Machine-learning estimates, not calculations

With ML-r2SCAN, we obtain for B interstitial in charge state +1 in monoclinic ZrO2 a migration barrier of 1.33 eV. With estimated HSE06, we obtain for Ga replacing a Zr atom next to interstitial Cr in Hf0.5Zr0.5O2 in hafnia's polar orthorhombic form, with Hf and Zr in alternate (001) planes a complex binding energy, Ga_Zr(-1) + Cr_i(+1) → Ga_Zr–Cr_i(0) of 0.82 eV. Calculations on the 1NN complex of a single Ti atom replacing Si with Zn on the Si sublattice in 4H-SiC with ML-predicted HSE06 yield a binding energy when E_F lies at the conduction band's bottom of 0.06 eV. Calculations on Ni_i in charge state 0 in rutile TiO2 with ML-estimated r2SCAN yield a migration barrier of 0.44 eV. With estimated HSE06, we obtain for Cu on Sn's site next to S on O's site in rutile SnO2 (remark: shallow levels aren't counted) a transition level above valence band (+5/+3) of 0.89 eV. With surrogate HSE06, we obtain for one Ni atom in an interstitial position next to Al at a site normally held by C in C (Fd-3m) a binding energy for E_F pinned at the conduction band's bottom of -0.04 eV. With surrogate HSE06, we obtain for Lu at a site normally held by Ga immediately neighbouring an empty N lattice site in wurtzite GaN a neutral-state association energy of 0.78 eV. With ML-estimated HSE06, we obtain for Te on N's site next to Zr on Si's site in β-Si3N4 a pair binding energy at total charge 0 of 1.41 eV.